Properties predicted by machine learning for materials that may not exist (not calculations).

OsRb2I6 [I4/mmm, #139] | ML-HSE06 hybrid DFT | predicted VBM–CBM gap 1.0 eV
PbLi2SiSe4 [I-42m, #121] | ML-HSE06 hybrid DFT | predicted VBM–CBM gap 2.3 eV